Surrogate-model predictions

Calculations on orthorhombic HfSi (110) on rhombohedral RbErO2 (10-14) with estimated r²SCAN+rVV10 (remark: this method failed a lab check: work of separation) yield a work of separation of 1.19 J/m². With estimated r²SCAN+rVV10, we obtain for tetragonal CuAu (001) on cubic ScPt3 (100) a work of separation of 4.64 J/m². Calculations on P-3m1 Ti2O(0001) on P6/mmm AlB2(0001) with estimated r²SCAN+rVV10 yield a work of separation of 7.36 J/m². Calculations on trigonal HfTe2 (0001) on orthorhombic Ir2Si (001) with estimated r²SCAN+rVV10 yield a work of separation of 1.01 J/m². With estimated r²SCAN+rVV10, we obtain for cubic ZrN (100) on orthorhombic IrSi (101) a work of separation of 2.53 J/m². With estimated r²SCAN+rVV10, we obtain for tetragonal HfH2 (101) on tetragonal BiOBr (001) (remark: this method failed a lab check: work of separation) a work of separation of 0.45 J/m². With estimated r²SCAN+rVV10, we obtain for L21 Co2FeAl (100) on CsCl-type NdZn (100) a work of separation of 3.46 J/m². With estimated r²SCAN+rVV10, we obtain for Cu(001) on Ta2O5(111) (B-type pentoxide structure) (remark: this method failed a lab check: a work of adhesion's change between two substrates) a work of separation of 1.04 J/m².